Within ML-DFT (r2SCAN), monoclinic calcium disulphide (CaS₂) (C2/m) is found to have an electronic part of the relative permittivity (εel) of 5.09.
triclinic Pr₂Be₂GeO₇ (P1) was studied in ML-hybrid DFT (HSE06), where its electronic part of the relative permittivity (εel) equals 3.52.
orthorhombic Na₂CdS₂ (Ibam) was studied in ML-hybrid DFT (HSE06), where its electronic part of the relative permittivity (εel) equals 4.04.
Within ML-DFT (r2SCAN), tetragonal ordered CdGe₀.₅Si₀.₅P₂ (I4̄) is found to have a clamped-ion permittivity ε∞ computed with the r2SCAN functional of 10.1.